# A fitted model's guesses for materials that may not exist (not simulated directly)

Task: estimate the ML-r2SCAN+rVV10 result for RbGa₃F₈ (C2/m, No. 12).
Answer: hole effective mass 4.2 mₑ

Task: estimate the ML-r2SCAN meta-GGA result for the (0001) surface plane of PtV₄N₃ (P6₃/mmc, No. 194).
Answer: vacuum work function 5.06 eV

Task: estimate the ML-r2SCAN meta-GGA result for amorphous SiO2/HfO2 with an oxide layer of 50% Eu and 50% Gd (remark: a learned potential made the glass; this method failed a lab check; the HfO2 is largely crystalline).
Answer: threshold-voltage change (ΔV_TH) -0.451 V

Task: estimate the ML-r2SCAN+U result for vanadium fluorophosphate (P321, No. 150).
Answer: electron band mass 3.7 mₑ

Task: estimate the ML-r2SCAN meta-GGA result for CaNi₅As₃ (Cmcm, No. 63).
Answer: ħω_p 2.56 eV

Q: What does ML-HSE06 + SOC give for the interface of Ga₀.₂₅In₀.₇₅P with Ga₀.₅₆₂₅Al₀.₄₃₇₅Sb on a (001) InP substrate (remark: this method failed a lab check)?
A: The CBO (second layer − the first layer) is 0.53 eV.

Task: estimate the ML-r2SCAN+rVV10 result for monolayer Bi2Te3 on TaC(100).
Answer: rigid work of separation 0.67 J/m²

Task: estimate the ML-r2SCAN meta-GGA result for MgZn₇Se₈ (C2, No. 5).
Answer: estimated bandgap energy 1.99 eV

Task: estimate the ML-r2SCAN+rVV10 result for 2L-As₂Si₄O₁₁ (remark: this method failed a lab check).
Answer: work of separation W_sep 0.262 J/m²

Task: estimate the ML-r2SCAN+rVV10 with HSE06 band edges result for the tetragonal CuBS₂(101)/monoclinic AlWO₄(201̄) heterointerface.
Answer: VBO (film − the substrate) 1.33 eV

Q: What does ML-r2SCAN meta-GGA give for Tb3GeSb2PAu3 (Pmm2) (remark: 4f levels left out)?
A: The estimated bandgap energy is 0.00 eV.

Q: What does ML-r2SCAN meta-GGA give for an isolated La solute atom in zirconium (P6₃/mmc, No. 194)?
A: The enthalpy of dissolution of the solute from its elemental form is 0.73 eV.